Estimates for ideal, clean interfaces

{"formula": "Fm-3m Pt(111) on Pm-3m CuAu3(100)", "xc": "ML-r2SCAN+rVV10", "work of separation [J/m²]": 3.58}
{"formula": "Ti5Se4(110) on top of Ag2SiO3(001)", "xc": "ML-r2SCAN+rVV10", "remark": "this method failed a lab check: work of separation", "work of separation [J/m²]": 1.45}
{"formula": "YH2(111) on top of Bi2Ir2O7(111)", "xc": "ML-r2SCAN+rVV10", "work of separation [J/m²]": 3.71}
{"formula": "TaN(10-10) [P-6m2] on top of YPd3(110)", "xc": "ML-r2SCAN+rVV10", "work of separation [J/m²]": 2.44}
{"formula": "Cu2GeTe3(010) on top of Mo(110)", "xc": "ML-r2SCAN+rVV10", "work of separation [J/m²]": 2.45}
{"formula": "P63/mmc ZrNi3(0001) on I4/mmm MoSi2(001)", "xc": "ML-r2SCAN+rVV10", "work of separation [J/m²]": 4.22}
{"formula": "TiC(100) on top of CoGe(100)", "xc": "ML-r2SCAN+rVV10", "work of separation [J/m²]": 2.35}
{"formula": "Ta2C(0001) on top of ZrAl3(001)", "xc": "ML-r2SCAN+rVV10", "work of separation [J/m²]": 4.3}
{"formula": "Ta5B6(010) on top of GaP(110)", "xc": "ML-r2SCAN+rVV10", "remark": "this method failed a lab check: work of separation", "work of separation [J/m²]": 2.48}
{"formula": "BeSiN2(010) on top of hexagonal GaN(10-10)", "xc": "ML-r2SCAN+rVV10", "work of separation [J/m²]": 2.24}
{"formula": "P63/mmc Mo2GaC(10-10) on Pm-3m PrHg(110)", "xc": "ML-r2SCAN+rVV10", "work of separation [J/m²]": 2.02}
{"formula": "Pt(111) on top of Y5Si3(0001)", "xc": "ML-r2SCAN+rVV10", "work of separation [J/m²]": 4.06}
{"formula": "ferroelectric orthorhombic HfO2(100) on top of Li2CeP2(0001)", "xc": "ML-r2SCAN+rVV10", "work of separation [J/m²]": 0.65}
{"formula": "Cmcm YGe3(010) on Cmc21 Gd3GaO6(110)", "xc": "ML-r2SCAN+rVV10", "remark": "this method failed a lab check: work of separation", "work of separation [J/m²]": 1.5}
{"formula": "Pt(111) on top of Cs2PtC2(11-20)", "xc": "ML-r2SCAN+rVV10", "remark": "this method failed a lab check: work of separation", "work of separation [J/m²]": 1.46}
{"formula": "Pnma Ni2Si(001) on R-3m CdCl2(0001)", "xc": "ML-r2SCAN+rVV10", "remark": "this method failed a lab check: work of separation", "work of separation [J/m²]": 0.42}
{"formula": "Fd-3m Ge(110) on Pbam Ca2SnO4(101)", "xc": "ML-r2SCAN+rVV10", "work of separation [J/m²]": 1.02}
{"formula": "NiAl(110)/Ta2B(101)", "xc": "ML-r2SCAN+rVV10", "remark": "this method has passed no lab check, and failed one on pairs that react", "work of separation [J/m²]": 3.89}
{"formula": "OsAl2(001) on top of GaPO4(0001)", "xc": "ML-r2SCAN+rVV10", "work of separation [J/m²]": 2.58}
{"formula": "YH2(110) on top of TiSe(10-10)", "xc": "ML-r2SCAN+rVV10", "work of separation [J/m²]": 1.17}
{"formula": "ScS(100) on top of YCu5(0001)", "xc": "ML-r2SCAN+rVV10", "work of separation [J/m²]": 1.45}
{"formula": "Hf2Te(001) on top of LiBr(100)", "xc": "ML-r2SCAN+rVV10", "remark": "this method failed a lab check: work of separation", "work of separation [J/m²]": 0.54}
{"formula": "ScPd3(100) on top of Ta3S2(010)", "xc": "ML-r2SCAN+rVV10", "work of separation [J/m²]": 1.58}
{"formula": "Cu3Al(001) on top of CuTe(001)", "xc": "ML-r2SCAN+rVV10", "work of separation [J/m²]": 0.78}